According to ML-RPBE, the (100) Pt₅O₂ surface (No. 15) has a RPBE ΔE_ads(*N) of 0.65 eV. According to an ML model of the study of adsorption in HSE06 (starting from r2SCAN's structures), the (100) Bi₂Sr₂O₅ surface (No. 62) has a ΔE_ads(OH) at the HSE06 level of 1.64 eV. According to ML-RPBE, the (001) Fe₄V₂LaTe₉S surface (No. 12) has a RPBE ΔE_ads(*O) of 0.45 eV. According to an ML model of the study of adsorption in HSE06+D4 (starting from r2SCAN's structures), the (112̄0) HfYAs₂ surface (No. 166) has an adsorption energy of hydrogen from HSE06 with the D4 dispersion correction of -0.49 eV. According to ML-RPBE, the (100) Ru₂Ir₂La₆CaO₆ surface (No. 5) has a RPBE ΔE_ads(*H) of -0.47 eV. At the ML model of the study of adsorption in HSE06 (starting from r2SCAN's structures) level, the (211) surface of La4IrCu3 (I4/mcm) shows a HSE06 ΔE_ads(F) of -2.85 eV. According to an ML model of the study of adsorption in HSE06+D4 (starting from r2SCAN's structures), the (210) RhSmAs surface (No. 62) has an adsorption energy of hydrogen from HSE06 with the D4 dispersion correction of -0.71 eV. According to an ML model of the study of adsorption in HSE06+D4 (starting from r2SCAN's structures), the (11-21) surface of ScNi2 (P6222) has an adsorption energy of hydrogen from HSE06 with the D4 dispersion correction of -1.09 eV. According to an ML model of the study of adsorption in HSE06+D4 (starting from r2SCAN's structures), the (131) In₅Pt surface (No. 65) has an adsorption energy of hydrogen from HSE06 with the D4 dispersion correction of 0.05 eV. At the ML-RPBE level, the (10-10) surface of VFe21In6N7 (R-3) shows a RPBE ΔE_ads(*H) of -0.40 eV. According to ML-RPBE, the (112) surface of CaBePt5Sb (P4/mmm) has a RPBE ΔE_ads(*H) of -0.53 eV. According to an ML model of the study of adsorption in HSE06+D4 (starting from r2SCAN's structures), the (011̄2) MnNa₂TeO₆ surface (No. 146) has an OH adsorption energy (HSE06+D4) of 1.17 eV.